Estimates for ideal, clean interfaces

formula	theory	remark	work of separation [J/m²]
InSbS3 (001) deposited on HfSe2 (0001)	estimated r²SCAN+rVV10	-	0.18
Cmcm Pd3S(111) on Fm-3m TiC(100)	estimated r²SCAN+rVV10	-	2.41
Ti(0001) on BeO(10−10) (wurtzite structure)	estimated r²SCAN+rVV10	this method failed a lab check: a work of adhesion's change between two substrates	1.34
Hf2Ge (101) deposited on ZnO (10-10)	estimated r²SCAN+rVV10	this method failed a lab check: work of separation	2.29
Imm2 Cu2GeTe3(121) on P213 CoSi(110)	estimated r²SCAN+rVV10	-	1.38
YGe (010) deposited on Sn (110)	estimated r²SCAN+rVV10	-	1.66
CdTe (110) deposited on Ca4Sb2O (001)	estimated r²SCAN+rVV10	-	0.37
NiB (010) deposited on Ti3Al (10-10)	estimated r²SCAN+rVV10	-	3.92
Cu (111) deposited on AgGaS2 (101)	estimated r²SCAN+rVV10	this method failed a lab check: work of separation	1.52
TaIr3 (100) deposited on NbB (111)	estimated r²SCAN+rVV10	-	5.92
PrCd (100) deposited on Nb3Sn (111)	estimated r²SCAN+rVV10	-	2.71
Rb2S3 (100) deposited on AlSb (110)	estimated r²SCAN+rVV10	-	0.8
P6/mmm TaB2(10-12) on Pnma Nb2C(100)	estimated r²SCAN+rVV10	-	3.89
Pd2B (010) deposited on CoSi (100)	estimated r²SCAN+rVV10	-	2.82
Fm-3m Ba2MgWO6(110) on R-3m LiCoO2(10-14)	estimated r²SCAN+rVV10	-	1.06
InS (010) deposited on ScPtSb (110)	estimated r²SCAN+rVV10	-	1.23